# Machine-learning estimates for materials that may not exist (not calculations)

When a Ta3Ca gate electrode on amorphous Al2O3 is calculated with ML-r²SCAN (remark: a learned potential made the glass), the ideal work of separation with unrelaxed surfaces is 2.3 J/m2.
We ran ML-r²SCAN on a Pt3V gate electrode on amorphous Al2O3 (remark: a learned potential made the glass) and found that its ideal work of separation with unrelaxed surfaces is 1.6 J/m2.
When Ni3Ru on amorphous HfSiO4 is calculated with ML-r²SCAN (remark: a learned potential made the glass), the ideal work of separation with unrelaxed surfaces is 1.1 J/m2.
We ran ML-r²SCAN on a largely disordered PtZr gate electrode on amorphous HfSiO4, with 2 O/nm² at the interface (remark: a learned potential made the glass) and found that its ideal work of separation with unrelaxed surfaces is 2.7 J/m2.
When a Pt3Ru gate electrode on amorphous HfSiO4, with 7 O/nm² at the interface is calculated with ML-r²SCAN (remark: a learned potential made the glass), the ideal work of separation with unrelaxed surfaces is 1.1 J/m2.
When a Hf3Pt gate electrode on amorphous ZrO2 is calculated with ML-r²SCAN (remark: a learned potential made the glass), the ideal work of separation with unrelaxed surfaces is 4.3 J/m2.
We ran ML-r²SCAN on an Ag3Ti gate electrode on amorphous Al2O3, with 2 O/nm² at the interface (remark: a learned potential made the glass) and found that its ideal work of separation with unrelaxed surfaces is 2.0 J/m2.
We ran ML-r²SCAN on ScY on amorphous Al2O3 with 2 O/nm² between them (remark: a learned potential made the glass) and found that its ideal work of separation with unrelaxed surfaces is 4.1 J/m2.
When a crystalline Ti3TaC4 gate electrode on amorphous HfSiO4 is calculated with ML-r²SCAN (remark: a learned potential made the glass), the ideal work of separation with unrelaxed surfaces is 1.0 J/m2.
We ran ML-r²SCAN on FeSc on amorphous Al2O3 with 4.5 O/nm² between them (remark: a learned potential made the glass) and found that its ideal work of separation with unrelaxed surfaces is 3.1 J/m2.
We ran ML-r²SCAN on a crystalline Ru gate electrode on amorphous HfSiO4, with 7 O/nm² at the interface (remark: a learned potential made the glass) and found that its ideal work of separation with unrelaxed surfaces is 0.7 J/m2.
We ran ML-r²SCAN on LaSb on amorphous ZrO2 (remark: a learned potential made the glass) and found that its ideal work of separation with unrelaxed surfaces is 2.2 J/m2.
We ran ML-r²SCAN on a BeTa gate electrode on amorphous ZrO2 (remark: a learned potential made the glass) and found that its ideal work of separation with unrelaxed surfaces is 3.6 J/m2.
We ran ML-r²SCAN on a Sb3Ni gate electrode on amorphous Al2O3 (remark: a learned potential made the glass) and found that its ideal work of separation with unrelaxed surfaces is 0.2 J/m2.
We ran ML-r²SCAN on a crystalline MoHfC2 gate electrode on amorphous HfO2 (remark: a learned potential made the glass) and found that its ideal work of separation with unrelaxed surfaces is 1.9 J/m2.
When MoSi on amorphous HfO2 is calculated with ML-r²SCAN (remark: a learned potential made the glass), the ideal work of separation with unrelaxed surfaces is 1.6 J/m2.